A fitted model's guesses for possibly hypothetical materials:

When BaCd2(BO3)2 (space group Cmmm) is calculated with ML-DFT (r2SCAN), the high-frequency dielectric constant ε<sub>∞</sub> is 3.40.
When GaSb/Ga0.25Al0.75As0.25P0.75 on In0.8125Al0.1875P(001) is calculated with ML-HSE06 with spin–orbit coupling (remark: this method failed a lab check), the CBM of the second layer relative to the first layer is -0.40 eV.
When the a-La<sub>0.9</sub>Ca<sub>0.1</sub>O<sub>1.45</sub>/GaN interface is calculated with ML-r2SCAN with hybrid band edges (remark: a learned potential made the glass; this method failed a lab check), the electron injection barrier is 1.65 eV.
We ran ML-DFT (PBEsol) on Zr<sub>2</sub>N (space group P-1, triclinic) and found that its electron-phonon resistivity at 300 K is 62 μΩ-cm.